Ga0.625Al0.375P/Al0.5Ga0.5As0.125P0.875 interface (substrate: In0.3125Ga0.6875As(001)) by ML-HSE06 + SOC (remark: this method failed a lab check) => valence band offset ΔE_v (positive if lower in Al0.5Ga0.5As0.125P0.875) 0.04 eV
Ga0.5625In0.4375Sb/In0.1875Al0.8125As0.375Sb0.625 interface (substrate: In0.25Al0.75Sb(110)) by ML-HSE06 + SOC (remark: this method failed a lab check) => valence band offset ΔE_v (positive if lower in In0.1875Al0.8125As0.375Sb0.625) 0.46 eV
Ga0.125Al0.875Sb/Ga0.5Al0.5Sb interface (substrate: In0.25Al0.75As(001)) by ML-HSE06 + SOC (remark: this method failed a lab check) => valence band offset ΔE_v (positive if lower in Al0.5Ga0.5Sb) -0.18 eV
Al0.875Ga0.125As0.625P0.375/Hg0.25Zn0.75S0.875Te0.125 interface (substrate: GaAs(001)) by ML-HSE06 + SOC (remark: this method failed a lab check) => valence band offset ΔE_v (positive if lower in Hg0.25Zn0.75S0.875Te0.125) 0.31 eV
In0.5Al0.5As0.8125Sb0.1875/In0.6875Ga0.3125As0.6875P0.3125 interface (substrate: GaAs(001)) by ML-HSE06 + SOC (remark: this method failed a lab check) => valence band offset ΔE_v (positive if lower in In0.6875Ga0.3125As0.6875P0.3125) 0.17 eV
InP/AlAs interface (substrate: GaAs(001)) by ML-HSE06 + SOC (remark: this method failed a lab check) => valence band offset ΔE_v (positive if lower in AlAs) 0.25 eV
Zn0.9375Mg0.0625S0.9375Te0.0625/Ga0.8125Al0.1875P interface (substrate: MgS(001)) by ML-HSE06 + SOC (remark: this method failed a lab check) => valence band offset ΔE_v (positive if lower in Al0.1875Ga0.8125P) -0.69 eV
GaP/AlAs on GaAs(001) by ML-HSE06 + SOC (remark: this method failed a lab check) => valence band offset ΔE_v (positive if lower in AlAs) 0.30 eV
AlP0.75As0.25/Ga0.25In0.75P interface (substrate: GaAs(001)) by ML-HSE06 + SOC (remark: this method failed a lab check) => valence band offset ΔE_v (positive if lower in In0.75Ga0.25P) -0.40 eV
Ga0.4375Al0.5625P/GaAs interface (substrate: AlAs0.375P0.625(110)) by ML-HSE06 + SOC (remark: this method failed a lab check) => valence band offset ΔE_v (positive if lower in GaAs) -0.92 eV
Ga0.9375Al0.0625As/Al0.625In0.375P interface (substrate: GaAs(001)) by ML-HSE06 + SOC (remark: this method failed a lab check) => valence band offset ΔE_v (positive if lower in In0.375Al0.625P) 0.77 eV
In0.5Al0.5P/Ge0.96875Sn0.03125 on GaAs(001) by ML-HSE06 + SOC (remark: this method failed a lab check) => valence band offset ΔE_v (positive if lower in Ge0.96875Sn0.03125) -1.40 eV
In0.5Ga0.5As0.9375Sb0.0625/In0.25Al0.1875Ga0.5625Sb on In0.1875Al0.8125Sb(001) by ML-HSE06 + SOC (remark: this method failed a lab check) => valence band offset ΔE_v (positive if lower in In0.25Al0.1875Ga0.5625Sb) -0.16 eV
In0.25Ga0.75As0.25Sb0.75/Ga0.3125In0.6875Sb interface (substrate: In0.5Ga0.5Sb(001)) by ML-HSE06 + SOC (remark: this method failed a lab check) => valence band offset ΔE_v (positive if lower in In0.6875Ga0.3125Sb) 0.01 eV
Ge0.3125Si0.6875/Ge0.96875Si0.03125 interface (substrate: GaAs(110)) by ML-HSE06 + SOC (remark: this method failed a lab check) => valence band offset ΔE_v (positive if lower in Si0.03125Ge0.96875) -0.41 eV
Al0.375In0.625P/Ge0.875Si0.125 interface (substrate: Si(001)) by ML-HSE06 + SOC (remark: this method failed a lab check) => valence band offset ΔE_v (positive if lower in Si0.125Ge0.875) -1.03 eV